fluorite CaF2(111)/X1-La2SiO5(100) interface; ML-r2SCAN+rVV10 (remark: this method failed a lab check); interface separation energy 0.74 J/m2
amorphous SiO2/HfO2 with an oxide layer of Sn; ML-DFT (r2SCAN) (remark: a learned potential made the glass; this method failed a lab check; the HfO2 is largely crystalline); ΔV_th -0.016 V
monoclinic Cu2CoSrTeSe3(310) slab (#8); ML-r2SCAN+rVV10; surface energy per unit area 0.55 J/m2
cubic MgPd(110) contact to monoclinic HfSe3(001); ML-r2SCAN+rVV10 with HSE06 band edges (remark: this method failed a lab check); n-type barrier height 0.14 eV
monoclinic Sn2SiS4 (#14), N_S center; ML-hybrid DFT (HSE06) (remark: further charges may be stable); E(1−/0) - E_VBM 0.43 eV
trigonal Sr5Bi2Se2S6 (#164); ML-r2SCAN+rVV10 (remark: without LO-TO splitting); ω_max(Γ) 281 1/cm
90.7SiO₂·6.6Y₂O₃·2.7Ta₂O₅ glass; an ML model of a learned potential; mass density (ρ) 2.75 g/cm3
orthorhombic Rb2UWSb2O12 (#26); ML-DFT (r2SCAN); electron effective mass 11.8 mₑ
tetragonal KBaPtInTe4 (#140); ML-hybrid DFT (HSE06); estimated band-gap energy 1.38 eV
51Sc₂O₃·49Nb₂O₅ glass; ML-DFT (r2SCAN) (remark: a learned potential made the glass); dielectric constant κ (static) 23.0
tetragonal La3TiGe8Pd12 (#113); ML-DFT (r2SCAN); heat of formation -0.75 eV per atom
Ca5MgTe6 (C2/m), Li on Ca's site; ML-hybrid DFT (HSE06) (remark: further charges may be stable); E(0/1+) - E_VBM 0.01 eV
monoclinic Ag2PbS3 (#9), temperature: 300; ML-DFT (r2SCAN); isotopically pure average lattice thermal conductivity at 300 K (r2SCAN, BTE) 0.48 W/m-K
triclinic Pd25O32 (#1); ML-r2SCAN+U; shear modulus G 54 GPa
Y2MgZn2Ga4 (Pnma); ML-DFT (r2SCAN); resistivity ρ at 300 K 29.4 μΩ-cm
Li in Ag at 750 K; ML-DFT (r2SCAN); free energy of grain boundary segregation -0.09 eV
monoclinic MgWO4(110)/tetragonal SrMoO4(001) interface; ML-r2SCAN+rVV10 (remark: this method failed a lab check); interface separation energy 0.94 J/m2
La3YS6 (R-3), S on Y's site; ML-r2SCAN+rVV10 with HSE06 band edges (remark: further charges may be stable); E(0/1+) - E_VBM 1.18 eV
Na3SnS6 (Cm); ML-r2SCAN+rVV10; shear modulus G 11.2 GPa
monoclinic Mg5MnO6(10-1) slab (#12); ML-r2SCAN+U; IP 3.78 eV
monoclinic SnGeSe2 (#6), Sn diffusion via vacancies, ion charge: 2, path: the easiest; ML-r2SCAN+rVV10 on a learned potential's paths; diffusion energy barrier 1.13 eV
Ca3WO6 (P21/c); ML-r2SCAN+rVV10; shear modulus G 71 GPa
NaSbO3/AgTa0.25Nb0.75O3 heterostructure grown on LSAT(001); an ML model of a dielectric-dependent hybrid with spin–orbit coupling (remark: this method failed a lab check); conduction band step from the first layer to the second layer 0.35 eV
triclinic Sr2FeHg3Pb6O12 (#1); ML-DFT (r2SCAN); electronic dielectric permittivity ε_el (r2SCAN meta-GGA) 5.73
cubic RbF(100)/double perovskite Ca3WO6(10-1) interface, lattice match 2; ML-r2SCAN+rVV10 (remark: this method failed a lab check); interface separation energy 0.62 J/m2
rhombohedral CaPdF6(01-12)/orthorhombic AlGaN2(100) [wurtzite (11-20)] heterointerface; ML-r2SCAN+rVV10 with HSE06 band edges; valence band step from the substrate to the film -2.35 eV
ZnTe/GaAs on GaAs(001); ML-HSE06 with spin–orbit coupling (remark: this method failed a lab check); valence band step from the second layer to the first layer 0.34 eV
monoclinic RbSc(TeO4)2 (#12); ML-DFT (r2SCAN); heat of formation -1.73 eV per atom
tetragonal AgLaOS(001)/cubic BaSnO3(100) heterointerface, lattice match 2; ML-r2SCAN+rVV10 with HSE06 band edges; valence band step from the substrate to the film 1.41 eV
TaHf4Si (P42/mmc), (101) surface; ML-DFT (r2SCAN); surface energy per unit area 2.10 J/m2
Al0.0625Ga0.9375As/ZnSe heterostructure grown on GaAs0.8125Sb0.1875(001); ML-HSE06 with spin–orbit coupling (remark: this method failed a lab check); valence band step from the second layer to the first layer 0.88 eV
Mg8Ge2Sn (C2/m); ML-DFT (r2SCAN); shear modulus G 22.2 GPa